Learned estimates of DFT results for real and hypothetical materials (not first-principles results)

Crystal	Symmetry	Case	Functional	Remark	Result
hexagonal GeMnS3	P6_3/mmc	-	ML-r2SCAN meta-GGA	-	estimated band gap 0.0 eV
amorphous Co75W16Ga9	-	-	ML-r2SCAN meta-GGA	a learned potential made the glass	mass density ρ_m 11.1 g cm⁻³
amorphous 63SiO2–21.2B2O3–8.2Al2O3–7.5Sc2O3 (mol%)	-	-	ML-r²SCAN+rVV10	a learned potential made the glass	mass density ρ_m 2.3 g cm⁻³
amorphous Ge20Al19Ga11S38Se12	-	-	an ML model of a learned potential	-	ρ_mass 3.4 g cm⁻³
orthorhombic Li6BeS4	Pmmn	-	ML-r²SCAN, quasi-harmonic to first order	-	mean linear thermal expansion coefficient at room temperature from r2SCAN 23 10⁻⁶/K
P42/mnm IrO2(100) on P4mm BaTiO3(110)	-	-	ML-r²SCAN+rVV10	this method failed a lab check	W_sep 2.1 J/m^2
hexagonal AlMn3O6	P6_322	-	ML-r2SCAN meta-GGA	-	shear modulus μ 87 GPa
Au7In3	P-1	-	ML-r2SCAN meta-GGA	-	estimated band gap 0.0 eV
Co5Sc2	C2/m	(101) surface	ML-r2SCAN meta-GGA	-	E_surf 2.1 J/m^2
tetragonal zirconium pyroarsenate (ZrAs2O7)	I-4	-	ML-r2SCAN meta-GGA	-	static k value 11
amorphous Bi7Ge9S4Se80	-	-	ML-r²SCAN+D3	a learned potential made the glass	E_form 0.0 eV/atom
I4/mmm Ba2ZnN2(001) on Fm-3m KF(100)	-	-	ML-r²SCAN+rVV10 with HSE06 band edges	-	ΔE_v (Ba2ZnN2 relative to KF) 6.1 eV
single-layer SnS on a Sc(0001) electrode	-	-	ML-r²SCAN+rVV10	-	unrelaxed interfacial cleavage energy 4.7 J/m^2
hexagonal LaRh3Zn2	P6/mmm	neutral lanthanum vacancy (VLa), La-rich chemical potentials	ML-r2SCAN meta-GGA	-	E_form 5.1 eV
amorphous 70Al2O3–23Y2O3–7Ta2O5 (mol%)	-	-	ML-HSE06 hybrid DFT	a learned potential made the glass	estimated electronic gap counting tail states 5.3 eV
monoclinic SbInS	C2/m	at T = 300 K	ML-r²SCAN+rVV10	-	lattice thermal conductivity without isotope scattering 5 W m⁻¹ K⁻¹